Machine-learning estimates, not calculations

At the ML-predicted r2SCAN+rVV10 level, rhombohedral Bi2Se3(0001) on orthorhombic CuSbS2(001) shows a work of separation of 0.38 J/m².
According to ML-predicted r2SCAN+rVV10, Fd-3m LiZn(100) on I-42d CdSiAs2(110) (remark: this method failed a lab check: work of separation) has a work of separation of 1.28 J/m².
At the ML-predicted r2SCAN+rVV10 level, P42/mnm GeO2(100) on Pmn21 Te2SO7(110) shows a work of separation of 0.37 J/m².
According to ML-predicted r2SCAN+rVV10, hexagonal Pt2B(0001) on tetragonal TiAl3(112) has a work of separation of 4.1 J/m².